Surrogate-model predictions

estimated r2SCAN gives interstitial Ta atoms in charge state +3 in ZrO2 (P42/nmc) (tetragonal) a migration energy of 2.13 eV.

ML-HSE06 predicts that Cl at an interstitial site directly beside the La_Al substitutional defect in wurtzite AlN has a stabilization energy of the pair in La_Al(0) + Cl_i(-1) → La_Al–Cl_i(-1) of 0.63 eV.

surrogate HSE06 predicts that diffusing P interstitials with charge -1 in AlAs (F-43m) (zinc-blende) has a kinetic barrier to long-range diffusion of 0.97 eV.

ML-HSE06 predicts that a single Fe atom replacing Ga as a nearest neighbour of a single Li atom replacing Ga in zinc-blende GaAs has a complex binding energy for total charge -1 of 0.22 eV.

ML-estimated HSE06 predicts that a complex of the Si-on-Ga substitution and a single Si atom replacing O at nearest-neighbour separation in β-Ga2O3 (remark: shallow levels aren't counted) has a ε(+1/0) referenced to the valence band edge of 3.12 eV.

surrogate HSE06 gives the Na_Hf-Nb_Hf complex in monoclinic HfO2 (P21/c) a binding energy of the -2 complex of 0.99 eV.

ML-estimated HSE06 gives potassium replacing a carbon atom beside an aluminum atom occupying a silicon site in 4H-SiC (remark: shallow levels aren't counted) an energy of the -2/-3 transition above the valence band top of 2.78 eV.

ML-predicted HSE06 predicts that the complex formed by sodium on the silicon site and a vanadium interstitial defect in β-Si3N4 (No. 176) has a binding energy (positive if they attract) (Na_Si(-1) + vanadium_i(+2) → Na_Si–vanadium_i(+1)) of 2.7 eV.

ML-predicted r2SCAN predicts that Cl hopping via vacancies in TaC (Fm-3m) (rock-salt, on Ta's site, paired with a vacancy of Ta) has a diffusion barrier of 4.63 eV.

ML-estimated HSE06 gives a Cl_i interstitial next to interstitial Mn in zinc-blende InP (F-43m) (remark: shallow levels aren't counted) a ε(+2/+1) referenced to the valence band edge of 0.43 eV.

surrogate HSE06 gives As at a Si site paired with interstitial Cu in α-quartz SiO2 a charge-conserving binding energy for As_Si(-1) + Cu_i(-1) → As_Si–Cu_i(-2) of 0.26 eV.

ML-HSE06 gives a complex of a Ga_N substitution and a Na interstitial in hexagonal GaN (remark: shallow levels aren't counted) a ε(+5/+3) referenced to the valence band edge of 0.39 eV.

surrogate HSE06 predicts that one O atom in an interstitial position with one I atom in place of a host C atom as its nearest neighbour in C (Fd-3m) has a E_B (neutral) of 3.67 eV.

ML-predicted r2SCAN predicts that F migration by the interstitial mechanism in Al2O3 (C2/m) (θ-phase, charge +1) has a kinetic barrier to long-range diffusion of 1.35 eV.

surrogate HSE06 predicts that O substituting for Se next to Y at a Zn site in cubic ZnSe has a binding energy for E_F pinned at mid-gap of 0.44 eV.

surrogate r2SCAN gives diffusing Se interstitials, q = +1 in Si (Fd-3m) (diamond-cubic) a migration barrier of 1.52 eV.

ML-predicted r2SCAN predicts that Cr in interstitial configuration in the +1 charge state in BAs (F-43m) (zinc-blende) has a migration energy of 1.99 eV.

ML-estimated HSE06 predicts that the nearest-neighbour pair of substitutional C on the O site and the In-on-Zn substitution in wurtzite ZnO (P63mc) has a binding energy of the complex formed via C_O(+2) + In_Zn(+1) → C_O–In_Zn(+3) of -0.74 eV.

ML-predicted HSE06 predicts that carbon substituting for lanthanum beside an arsenic atom occupying a lanthanum site in rhombohedral LaAlO3 (R-3c) has a binding energy for As_La(-2) + C_La(-3) → As_La–C_La(-5) of 1.06 eV.

ML-estimated r2SCAN predicts that the N interstitial with charge -3 in bixbyite In2O3 has a kinetic barrier to long-range diffusion of 2 eV.

ML-HSE06 predicts that Ca on Mo's site next to In on Mo's site in 2H-MoS2 (P63/mmc) has a E_B (neutral) of 0.79 eV.

ML-predicted HSE06 gives substitutional Nb on the Y sublattice next to a missing Y atom in cubic Y2O3 (Ia-3) (remark: shallow levels aren't counted) a transition level above valence band (-1/-2) of 4.32 eV.

estimated HSE06 gives the Te-on-S substitution with the Cl-on-S substitution as its nearest neighbour in bulk 2H-WS2 a defect-pair binding energy for Cl_S(+1) + Te_S(0) → Cl_S–Te_S(+1) of 0.02 eV.

estimated r2SCAN gives the Sb interstitial in charge state +5 in quartz-type GeO2 a long-range migration barrier of 1.66 eV.

estimated HSE06 predicts that Ta occupying one Sn site with substitutional W on the Sn site as its nearest neighbour in rutile SnO2 (P42/mnm) has a pair binding energy for a Fermi level at the valence band's top of -0.53 eV.

surrogate HSE06 predicts that Al on La's site next to Te on O's site in hexagonal La2O3 has a neutral-state association energy of 1.29 eV.

ML-estimated HSE06 gives Cu on Zr's site next to a vacancy of Zr in HfZrO4 (Pc) (an ordered alloy) a fixed-charge binding energy (q = -6) of -0.42 eV.

ML-estimated HSE06 predicts that a F interstitial paired with a F_i interstitial in cuprite Cu2O has a binding energy (positive if they attract) (Fermi level at the valence band's top) of 1.48 eV.

estimated HSE06 gives a complex of As in place of one O atom and Cl on the O site in bixbyite Sc2O3 a charge-conserving binding energy for As_O(-1) + Cl_O(+1) → As_O–Cl_O(0) of 0.64 eV.

estimated HSE06 gives Te on O's site next to interstitial N in orthorhombic Si2N2O a stabilization energy of the pair in Te_O(0) + N_i(-3) → Te_O–N_i(-3) of 1.15 eV.

ML-predicted HSE06 gives a nearest-neighbor pair of a Fe interstitial and B on the Ge site in SiGe, ordered as zinc blende (the real alloy is random) a binding energy (positive if they attract) (B_Ge(-1) + Fe_i(0) → B_Ge–Fe_i(-1)) of 0.11 eV.

ML-predicted r2SCAN gives Si in interstitial configuration in charge state +2 in YOF (R-3m) (rhombohedral) a long-range migration barrier of 1.53 eV.